{"compound": "Al0.0625Ga0.9375P/In0.125Ga0.875P heterostructure, coherently strained to (001)-oriented AlP", "method": "ML-HSE06+SOC", "remark": "this method failed a lab check", "electron barrier from the first layer into the second [eV]": 0.05}